ML estimates for materials that may not exist (not calculations).

Q: What does ML-r2SCAN give for a neutral cobalt vacancy (VCo) in triclinic Co$_{13}$In$_2$ (P$\bar{1}$, no. 2) (Co-rich limit)?
A: The defect formation enthalpy ΔH$_f$ is 0.92 eV.

Q: What does ML-r2SCAN+U give for the (20-1) surface of CsFeO2 (C2) (from the bulk band edges)?
A: The ionization energy is 4.13 eV.

Task: estimate the ML-r2SCAN result for Y3Pd5Si (P2/c).
Answer: plasma frequency 2.78 eV

Task: estimate the ML-GW (G0W0 from r2SCAN) result for cubic Hg$_4$Mg$_3$Rb$_4$Te$_5$Se$_6$ (P$\bar{4}$3n, no. 218).
Answer: predicted bandgap 2.01 eV

Q: What does ML-r2SCAN give for tetragonal La$_2$Zn$_4$S$_3$Al (I4/mmm, no. 139)?
A: The predicted bandgap is 0.00 eV.

Task: estimate the ML-r2SCAN result for monoclinic GeTeSe (C2/c, no. 15).
Answer: formation energy -0.14 eV/atom

Q: What does ML-r2SCAN+rVV10 with HSE06 band edges give for a sulfur-on-antimony antisite defect (SSb) in triclinic antimony sulfide (P$\bar{1}$, no. 2) (at the allowed chemical potentials that minimize its formation energy) (remark: further charges may be stable)?
A: The E$_{form}$ (E$_F$ at midgap) is 1.19 eV.

Task: estimate the ML-r2SCAN+rVV10 result for Fe(110)/1L-PdSe$_2$.
Answer: unrelaxed interfacial cleavage energy 3.82 J m-2

Task: estimate the ML-HSE06 result for tetragonal Mg$_6$Li$_2$B$_2$Se$_9$S (P$\bar{4}$m2, no. 115).
Answer: predicted bandgap 2.85 eV

Task: estimate the ML-r2SCAN result for a neutral cobalt vacancy (VCo) in hexagonal cobalt monoboride (P$\bar{6}$m2, no. 187) (Co-rich limit).
Answer: defect formation enthalpy ΔH$_f$ 1.66 eV

Task: estimate the ML-r2SCAN+rVV10 result for H25C19N3O10 (P1).
Answer: formation energy -0.40 eV/atom

Q: What does ML-r2SCAN+rVV10 give for a-Al$_{28.7}$B$_{7.5}$Ti$_{3.1}$O$_{60.6}$ (remark: a learned potential made the glass)?
A: The density ρ is 3.05 g cm⁻³.

Q: What does ML-r2SCAN give for tetragonal Au$_{15}$Bi$_3$Ag$_5$In$_6$Ti$_4$ (P4/mmm, no. 123)?
A: The plasma frequency is 4.04 eV.

Q: What does ML-HSE06+SOC give for AlAs0.875P0.125/In0.4375Al0.25Ga0.3125As0.125P0.875 on GaAs(001) (remark: this method failed a lab check)?
A: The valence band offset (AlAs$_{0.875}$P$_{0.125}$ relative to In$_{0.4375}$Al$_{0.25}$Ga$_{0.3125}$As$_{0.125}$P$_{0.875}$) is -0.07 eV.

Task: estimate the ML-r2SCAN result for monoclinic EuPd$_2$S$_4$O$_{16}$ (C2/m, no. 12).
Answer: formation energy -1.44 eV/atom

Q: What does ML-HSE06+SOC give for In$_{0.25}$Al$_{0.75}$Sb/CdS$_{0.375}$Se$_{0.5}$Te$_{0.125}$, pseudomorphic on GaSb(001) (remark: this method failed a lab check)?
A: The conduction band offset (CdS$_{0.375}$Se$_{0.5}$Te$_{0.125}$ relative to In$_{0.25}$Al$_{0.75}$Sb) is -1.16 eV.